Neural-network predictions for possibly hypothetical materials.

Compound & Symmetry & Theory & Result \\
\hline
C14H6Ba2GeN2O8 & Cc, monoclinic & ML-r2SCAN+rVV10 & effective mass of holes 11.9 mₑ \\
Cl22 Cs1 H2 Pr3 S1 Zr3 & P-1, triclinic & ML-r2SCAN+rVV10 & effective mass of holes 19.9 mₑ \\
K1 O12 Pb5 Sc1 & Pnma, orthorhombic & ML-r2SCAN+rVV10 & effective mass of holes 4.7 mₑ \\
GdVSeO6 & C2/m & ML-r2SCAN+U & effective mass of holes 3.7 mₑ \\
At7 C12 F1 O3 & P-1, triclinic & ML-r2SCAN+rVV10 & effective mass of holes 1.99 mₑ \\
pyrochlore Dy2Ti2O7 & - & ML-r2SCAN, averaged at 300 K, over all directions & average hole effective mass 1.52 mₑ \\
Mo1 O7 Ta2 & Cmmm, orthorhombic & ML-r2SCAN+rVV10, averaged at 300 K & average hole effective mass 1.97 mₑ \\
Cl1 O6 P1 & P6_3/mcm, hexagonal & ML-r2SCAN+rVV10 & effective mass of holes 5.1 mₑ \\
Cl2 F4 Rb2 Ti1 & C2/m, monoclinic & ML-r2SCAN+rVV10 & effective mass of holes 4.6 mₑ \\
Ca1 Se4 Y2 & Imma, orthorhombic & ML-r2SCAN+rVV10 & effective mass of holes 0.78 mₑ \\
Br6 Ca1 Ta1 Tl1 & C2, monoclinic & ML-r2SCAN+U+rVV10 & effective mass of holes 3.5 mₑ \\
Al1 In1 Mn1 S4 & Imma, orthorhombic & ML-r2SCAN & effective mass of holes 0.91 mₑ \\
Ba3 O1 Te2 & Pnma, orthorhombic & ML-r2SCAN & effective mass of holes 1.22 mₑ \\
Ba2ScPaO6 & Fm-3m & ML-r2SCAN & effective mass of holes 1.47 mₑ \\
O6 Rb6 U1 & R-3, rhombohedral & ML-r2SCAN & effective mass of holes 7.1 mₑ \\
Ga2Se2BrCl & Cm & ML-r2SCAN+rVV10 & effective mass of holes 1.02 mₑ \\